Estimated by a model fitted to DFT

[surrogate DFT-HSE06] monoclinic zirconium dioxide, Al_Zr-v_Zr: pairing energy ((Al_Zr–v_Zr)^0 from Al_Zr^0 + v_Zr^0, > 0 is attractive) = 1.09 eV
[ML-DFT-HSE06] aluminum nitride, As_N-As_N: pairing energy ((As_N–As_N)^3+ from As_N^1+ + As_N^2+, > 0 is attractive) = 0.98 eV
[ML-predicted DFT-HSE06] hafnium silicate [I41/amd, no. 141], Fe_Si-La_Hf: pairing energy ((Fe_Si–La_Hf)^3- from Fe_Si^2- + La_Hf^1-, > 0 is attractive) = -0.51 eV
[ML-estimated DFT-HSE06] corundum (aluminum oxide), C_O-N_i: pairing energy (neutral defects, > 0 is attractive) = 2.72 eV
[surrogate DFT-HSE06] zinc-blende Si0.5Ge0.5 [F-43m, no. 216], Sn_Ge-Ta_Ge, an ordered alloy: pairing energy (neutral defects, > 0 is attractive) = 0.03 eV
[ML-predicted DFT-HSE06] 2H-tungsten disulfide [P63/mmc, no. 194], Cl_S-Ti_W: pairing energy (neutral defects, > 0 is attractive) = 2.04 eV
[surrogate DFT-HSE06] 3C-silicon carbide, Cl_C-Ni_i: pairing energy (neutral defects, > 0 is attractive) = 0.51 eV
[surrogate DFT-HSE06] germanium, B_Ge-Cr_Ge: pairing energy (Fermi energy at the conduction band edge, > 0 is attractive) = 0 eV
[estimated DFT-HSE06] CuAu-type In0.5Ga0.5As, Ca_In-Na_In, an ordered alloy: pairing energy (Fermi energy at mid-gap, > 0 is attractive) = -0.32 eV
[surrogate DFT-HSE06] diamond (carbon), As_C-N_i: pairing energy (Fermi energy at the valence band edge, > 0 is attractive) = -0.88 eV
[estimated DFT-HSE06] 2H-MoS2 [P63/mmc], Al on Mo's site next to W on Mo's site: pairing energy (Fermi energy at the conduction band edge, > 0 is attractive) = -0.17 eV
[ML-DFT-HSE06] hexagonal lanthana [P-3m1, no. 164], Li_La-Zr_La: pairing energy ((Li_La–Zr_La)^2+ from Li_La^1+ + Zr_La^1+, > 0 is attractive) = 0.37 eV
[surrogate DFT-HSE06] ferroelectric orthorhombic hafnia, Mn_Hf-O_i: pairing energy (neutral defects, > 0 is attractive) = 0.48 eV
[ML-predicted DFT-HSE06] rutile germania, Cl_O-Sb_Ge: pairing energy (neutral defects, > 0 is attractive) = -0.54 eV
[surrogate DFT-HSE06] InGaZnO4 [P2/m], Be on Ga's site next to Sn on In's site, an ordered alloy: pairing energy ((Be_Ga–Sn_In)^1+ from Be_Ga^0 + Sn_In^1+, > 0 is attractive) = 0 eV
[ML-predicted DFT-HSE06] gallium nitride, Mg_Ga-Mo_Ga: pairing energy ((Mg_Ga–Mo_Ga)^0 from Mg_Ga^1- + Mo_Ga^1+, > 0 is attractive) = 0.56 eV